- Sr2CeSi2 (space group I4/mmm, #139), (001) facet: ML-DFT-r2SCAN work function 2.28 eV
- LaScO3/PbSn0.25Ti0.75O3 heterojunction, strained to BiSc0.75In0.25O3 (001): an ML model of a dielectric-dependent hybrid + spin-orbit coupling (remark: this method failed a lab check) hole barrier from the first layer into the second -0.92 eV
- OsReMoC (space group P3m1, #156), Mo–C antisite pair, charge: 0: ML-DFT-r2SCAN energy to exchange two nearby atoms 5.45 eV
- K6Rb3As2PO12 (space group I-42m), K migration by the vacancy mechanism, charge: 2, path: the easiest: ML-HSE06 on a learned potential's paths migration barrier 0.44 eV
- non-crystalline (B2O3)0.418(TeO2)0.582: ML-r2SCAN+rVV10 (remark: a learned potential made the glass) density 3.99 g/cm³
- Lu2Hf2O7/4H-SiC stack: ML-r2SCAN with hybrid band edges (remark: a learned potential made the glass; this method failed a lab check) electron barrier 0.54 eV
- AgSnAsTe3 (space group P21/m), at 300 K: ML-r2SCAN+rVV10 isotopically pure lattice thermal conductivity 0.65 W/(m K)
- GaZrSi2 (space group P4/nmm): ML-r2SCAN+rVV10 shear modulus 85 GPa
- Pd2Y (space group P6/mmm, #191), neutral palladium vacancy, Pd-rich limit: ML-DFT-r2SCAN formation energy 1.26 eV
- Zr(0001) on baddeleyite-type ZrO2(−111): ML-r2SCAN+rVV10 with HSE06 band edges electron barrier 1.02 eV
- Sc2Sr2P2As (space group I4/mmm, #139): ML-r2SCAN+rVV10 bulk modulus 58 GPa
- MoOF3 (space group P2_1/c, #14): ML-DFT-r2SCAN formation energy -2.55 eV/atom
- Ta(111) deposited on Rb2PtC2(10-10): ML-r2SCAN+rVV10 with HSE06 band edges (remark: this method failed a lab check) electron barrier 0.10 eV
- amorphous Si65Sb16W19: ML-r2SCAN+rVV10 (remark: a learned potential made the glass) formation energy 0.26 eV/atom
- Ta0.7La0.3O2.2/Si stack: ML-r2SCAN with hybrid band edges (remark: a learned potential made the glass; this method failed a lab check) electron barrier 1.07 eV
- VIr3(100) on top of BaNiF6(11-20): ML-r2SCAN+rVV10 (remark: this method failed a lab check) work of separation 2.56 J/m²
- Ti8NbV15O56 (space group R3): ML-DFT-r2SCAN bulk modulus 47.0 GPa
- SnP2O7 (space group P2_1/c, #14), (10-1) facet: ML-RPBE adsorption energy of H by RPBE -0.13 eV
- Zn2Mg2Y (space group I4/mmm, #139): ML-DFT-r2SCAN plasma frequency 5.94 eV
- Sr2Rb2O3 (space group R-3m, #166), (10-11) facet: ML-DFT-r2SCAN ionization energy 1.99 eV
- Mg8Co2CuC8 (space group Pmc21): ML-DFT-r2SCAN predicted band gap 0.00 eV
- SrY2Cu2Be4 (space group Cmmm): ML-DFT-r2SCAN bulk modulus 56 GPa
- SrBa2TeO6 (space group P4/m, #83): ML-DFT-r2SCAN electronic permittivity by r2SCAN 3.67
- amorphous Sn38Ga32Zn30 oxide: ML-r2SCAN+rVV10 (remark: a learned potential made the glass) formation energy -1.79 eV/atom
- Al4Rh2Hf5 (space group Pbam, #55), (010) facet: ML-DFT-r2SCAN work function 4.13 eV
- BaZr(AsO4)2 (space group C2/m), (001) surface, from the bulk band edges: ML-DFT-HSE06 ionization energy 5.88 eV
- Ta2AlC(0001) deposited on FeBO3(0001): ML-r2SCAN+rVV10 with HSE06 band edges (remark: this method failed a lab check) electron barrier 1.01 eV
- Tl(0001) on NiGe(011): ML-r2SCAN+rVV10 (remark: this method failed a lab check) work of separation 1.27 J/m²
- Ga8In3Zn3 (space group Immm, #71): ML-DFT-r2SCAN bulk modulus 58 GPa
- amorphous Si73Al18Y9 oxide: ML-DFT-r2SCAN (remark: a learned potential made the glass) formation energy -3.02 eV/atom
- non-crystalline (La2O3)0.297(SiO2)0.551(Y2O3)0.152: an ML model of a learned potential density 4.81 g/cm³
- BaSi on ZnSe(001): ML-DFT-r2SCAN interface energy -1.72 J/m²